Neural-network predictions (not calculations).

Within ML-r2SCAN+U, Y6MoO6 in R-3c is found to have a heat of formation of -2.94 eV per atom.

Within ML-DFT (r2SCAN), Hf₄V₂Pd₃CN₂ in No. 156 is found to have a heat of formation of -1.02 eV per atom.